Estimated by a model fitted to DFT

surrogate r2SCAN+rVV10 predicts that La10Si8O3 (10-10) on a Ta2GaC (0001) substrate has a work of separation (WoS) of 3.13 J m⁻².
surrogate r2SCAN+rVV10 predicts that thorium (111) on a t-ZrO2 (101) substrate (remark: this method failed a lab check: work of separation) has a work of separation (WoS) of 1.88 J m⁻².
surrogate r2SCAN+rVV10 gives AuSn (10-11) on a trivanadium silicide (100) substrate a work of separation (WoS) of 2.91 J m⁻².
surrogate r2SCAN+rVV10 predicts that P-3m1 Ho2O2Se(01-11) on I-42m Cu2ZnGeS4(001) has a work of separation (WoS) of 0.63 J m⁻².
surrogate r2SCAN+rVV10 predicts that tin (110) on a NaErS2 (0001) substrate (remark: this method failed a lab check: work of separation) has a work of separation (WoS) of 0.34 J m⁻².
surrogate r2SCAN+rVV10 predicts that Cu3Al (021) on an yttrium monoselenide (100) substrate has a work of separation (WoS) of 1.9 J m⁻².
surrogate r2SCAN+rVV10 gives Zr3Al3C5 (0001) on a trinickel silicide (100) substrate a work of separation (WoS) of 3.85 J m⁻².
surrogate r2SCAN+rVV10 gives P63/mmc Dy(10-10) on Fm-3m ErAs(100) a work of separation (WoS) of 1.77 J m⁻².
surrogate r2SCAN+rVV10 predicts that PbTi3O7 (100) on a calcium fluoride (110) substrate has a work of separation (WoS) of 1.06 J m⁻².
surrogate r2SCAN+rVV10 predicts that rhodium silicide (001) covered by zinc (0001) (remark: this method has passed no lab check, and failed one on pairs that react) has an interfacial cleavage energy of 1.82 J m⁻².
surrogate r2SCAN+rVV10 gives Nb3B2 (100) on a terbium phosphate (110) substrate (remark: this method failed a lab check: work of separation) a work of separation (WoS) of 1.56 J m⁻².
surrogate r2SCAN+rVV10 gives sodium (111) on a ThRh3 (111) substrate a work of separation (WoS) of 1.5 J m⁻².